Surrogate-model predictions

Formula, Functional, Remark, Work of separation [J/m²]
film of TaN(11-20) [P-6m2] on tetragonal ZnF2(100), estimated r2SCAN+rVV10, this method failed a lab check: work of separation, 2
film of hexagonal close-packed Os(0001) on hexagonal AgCoO2(0001), estimated r2SCAN+rVV10, this method failed a lab check: work of separation, 2.9
film of rock-salt NbN(100) on B3 AlSb(110), estimated r2SCAN+rVV10, this method failed a lab check: work of separation, 1
film of cubic SrMg(100) on tetragonal BPO4(100), estimated r2SCAN+rVV10, this method failed a lab check: work of separation, 1.1
film of hexagonal Ti2GaC(0001) on hexagonal Hf5Si3(0001), estimated r2SCAN+rVV10, -, 4.3
I-42d AgGaSe2(101) on R-3m GaGeTe(0001), estimated r2SCAN+rVV10, -, 0.2
film of hexagonal Pt2Si3(0001) on rhombohedral As(0001), estimated r2SCAN+rVV10, -, 1.7
P63/mmc Ti(10-11) on P63/mmc TiSe(10-10), estimated r2SCAN+rVV10, -, 2.8